Compound, Functional, Areal energy density of the interface [J/m²]
Ti3Au/Ge(001) Schottky contact, ML-r²SCAN, 0.05
ZrN on Si(110), ML-r²SCAN, 1.65
ScIn3/Ge(110) Schottky contact, ML-r²SCAN, 0.47
RhPb on AlGaN2(10-10), ML-r²SCAN, 1.89
Pt7Cu on CdZnTe2(001), ML-r²SCAN, 0.52
ScPd3/AlGaSb2(001) Schottky contact, ML-r²SCAN, 0.23
AuCu3/4H-SiC(000-1) Schottky contact, ML-r²SCAN, 1.63
NiGe/β-Ga2O3(001) Schottky contact, ML-r²SCAN, 1.60
VPd2/diamond(001) Schottky contact, ML-r²SCAN, 3.89
TiNiGa/BeTe(110) Schottky contact, ML-r²SCAN, 0.85
Zr2Rh/InP(001) Schottky contact, ML-r²SCAN, -0.91
Tm/ZnO(0001) Schottky contact, ML-r²SCAN, -7.10